Surrogate-model predictions

Crystal	Symmetry	Case	Functional	Result
monoclinic ZrO2	P21/c	Fe on Zr's site next to Si on Zr's site	estimated HSE06 hybrid DFT	E_bind (Fe(Zr)′′ + Si(Zr)× → (Fe(Zr)-Si(Zr))′′, > 0 is attractive) 0.4 eV
anatase TiO2	I41/amd	(C(Ti)–C(Ti)) defect complex	ML-estimated HSE06 hybrid DFT	E_bind (C(Ti)• + C(Ti)• → (C(Ti)-C(Ti))••, > 0 is attractive) 0.9 eV